Surrogate-model predictions

estimated r²SCAN+rVV10 predicts that the rhombohedral MoB₂(101̄4)/hexagonal TaB₂(101̄2) interface has a work of separation of 3.1 J m⁻².
estimated r²SCAN+rVV10 gives the orthorhombic RbO(011)/chalcopyrite AgInTe₂(110) interface a work of separation of 0.3 J m⁻².